Ga3Co2Ni4Ge6 in P4/mmm by ML-r2SCAN → incompressibility 139 GPa
triclinic C₁₅H₁₀Cl₂O in P1̄ by ML-HSE06 → estimated energy band gap 3.46 eV
Ta₂O₅–GeO₂–Ga₂O₃ glass (52 mol% Ta₂O₅, 40 mol% GeO₂, 8 mol% Ga₂O₃) by ML-r2SCAN (remark: a learned potential made the glass) → ε(0) 13.7
monoclinic PdAu₂Bi₂Sb₂ in C2/m by ML-r2SCAN+rVV10 → estimated energy band gap 0.00 eV
monoclinic GeLuAsO₆ in C2 by ML-r2SCAN+rVV10, averaged at 300 K → direction-averaged hole mass 5.8 m₀
monolayer HfS2 on Au(110) by ML-r2SCAN+rVV10 → work of adhesion W_adh for rigid separation 0.72 J/m^2
orthorhombic Fe₄Pd₃Ga(001) surface in Immm by ML-r2SCAN → E_ads of H₂O (r2SCAN) -0.38 eV
SrCoGa in P4/nmm by ML-r2SCAN → modulus of rigidity 23.2 GPa
crystalline Sc₃PbC₄/a-HfSiO₄ gate stack by ML-r2SCAN (remark: a learned potential made the glass) → work of adhesion Wad for rigid separation 1.93 J/m^2
Ba2TbSbO6 in Fm-3m by ML-HSE06 (remark: 4f levels left out) → estimated energy band gap 5.76 eV
monoclinic lanthanum vanadate in P2₁/c by ML-r2SCAN → estimated energy band gap 3.96 eV
1L-h-BN supported on Bi (0001) by ML-r2SCAN+rVV10 → work of adhesion W_adh for rigid separation 0.23 J/m^2